Estimates for ideal, clean interfaces

| Formula | Method | Remark | W_sep [J/m^2] |
|---|---|---|---|
| Tl(0001) on CeO2(110) (fluorite structure) | estimated r²SCAN+rVV10 | this method failed a lab check: a work of adhesion's change between two substrates | 0.9 |
| CsCl-type ErMg(100)/α-Ga(001) | estimated r²SCAN+rVV10 | - | 2.9 |
| tetragonal PdHg(110)/α-Co2Si(101) | estimated r²SCAN+rVV10 | - | 3.1 |
| interface between Fe(110) and YVO4(110) | estimated r²SCAN+rVV10 | this method failed a lab check: a work of adhesion's change between two substrates | 1.5 |